compound  space group  system  functional  remark  result
face-centered cubic Ag  -  Ge at infinite dilution  ML-r²SCAN  -  ΔH_sol (elemental solute reference) 0.46 eV
trigonal AlAsSi4  No. 156  -  ML-HSE  -  estimated band gap 1.16 eV
KNbS2  P63/mmc  (10-12) surface  ML-r²SCAN+rVV10  -  VBM depth below vacuum 2.98 eV
ZnScMo3O8  Cc  -  ML-r²SCAN+U  -  G 50 GPa
Sr2Pb2O7  P63/mmc  -  ML-G₀W₀@HSE06 with spin-orbit coupling  -  estimated band gap 2.44 eV
monoclinic As4Sc8Se3  No. 12  -  ML-r²SCAN+rVV10  -  estimated band gap 0.00 eV
Cu63Ni30Ti7 metallic glass (at.%)  -  -  ML-r²SCAN  a learned potential made the glass; the modulus is about 15% above a fully relaxed glass's  E 102 GPa
GaP  P63mc  V on Ga's site, in the growth that favours it most  ML-r²SCAN with HSE06 band edges  further charges may be stable  formation energy (EF = Eg/2) 1.51 eV